As2HLiSr3 in No. 62 by ML-HSE => ε_inf 6.78
Zr0.69Ti0.18La0.07Y0.06O1.94 glass by ML-r²SCAN+rVV10 (remark: a learned potential made the glass) => mass density (ρ) 5.32 g cm⁻³
Pbam PbZrO3(001) on F-43m NbRuSb(100) by ML-r²SCAN+rVV10 with HSE06 band edges => hole barrier from PbZrO3 into NbRuSb -2.14 eV
tetragonal CuAlS2(110) contacted by hexagonal WC(11-20) by ML-r²SCAN+rVV10 with HSE06 band edges (remark: this method failed a lab check) => Schottky barrier height for electrons 1.58 eV